Machine-learning estimates, not calculations

With estimated r2SCAN+rVV10, we obtain for Pnma Ru2Si(100) covered by Im-3m Li(100) a work of separation of 2.84 J/m².
With estimated r2SCAN+rVV10, we obtain for Fm-3m ThP(100) covered by I4/mmm TiAl3(001) a work of separation of 2.03 J/m².
With estimated r2SCAN+rVV10, we obtain for P63/mmc YCuO2(11-20) on Pnnm RuAs2(001) a work of separation of 1.31 J/m².
Calculations on F-43m AlSb(100) on Pa-3 PtAs2(100) with estimated r2SCAN+rVV10 yield a work of separation of 1.52 J/m².
With estimated r2SCAN+rVV10, we obtain for P-6m2 ZrTe(10-10) covered by P-6m2 MoC(11-20) a work of separation of 1.28 J/m².
Calculations on Cr(110) on Ti-ended CaTiO3(010) (orthorhombic perovskite structure) with estimated r2SCAN+rVV10 (remark: this method failed a lab check: a work of adhesion's change between two substrates) yield a work of separation of 2.21 J/m².
With estimated r2SCAN+rVV10, we obtain for a Cu3Au(111)/TiSi(001) stack (remark: this method has passed no lab check, and failed one on pairs that react) a work of separation of 2.83 J/m².
Calculations on Fm-3m Rh2P(110) covered by Pm-3m LuPd(110) with estimated r2SCAN+rVV10 yield a work of separation of 3.36 J/m².
With estimated r2SCAN+rVV10, we obtain for I-42d ZnSnAs2(110) covered by P4/mbm Mo3B2(201) (remark: this method failed a lab check: work of separation) a work of separation of 2.2 J/m².
Calculations on Pnma GdGaO3(100) covered by Cmcm HfGe2(010) with estimated r2SCAN+rVV10 (remark: this method failed a lab check: work of separation) yield a work of separation of 1.8 J/m².
Calculations on R-3m RbLuO2(10-14) covered by I4/mcm Ta2Si(101) with estimated r2SCAN+rVV10 (remark: this method failed a lab check: work of separation) yield a work of separation of 1.02 J/m².
Calculations on Fm-3m Xe(100) covered by I4/mmm Sr2TiO4(001) with estimated r2SCAN+rVV10 yield a work of separation of 0.18 J/m².
With estimated r2SCAN+rVV10, we obtain for I-42d CuAlS2(103) covered by P2_1/m Ir4Si5(001) (remark: this method failed a lab check: work of separation) a work of separation of 1.42 J/m².
Calculations on Pm-3m MgAu(100) on Fm-3m Li3Sb(100) with estimated r2SCAN+rVV10 (remark: this method failed a lab check: work of separation) yield a work of separation of 1.49 J/m².
Calculations on Pm-3m FeNi3(111) covered by P2_13 CoSi(100) with estimated r2SCAN+rVV10 yield a work of separation of 4.08 J/m².
Calculations on Pnnm FeAs2(010) covered by P4_2/ncm AuI(001) with estimated r2SCAN+rVV10 yield a work of separation of 0.25 J/m².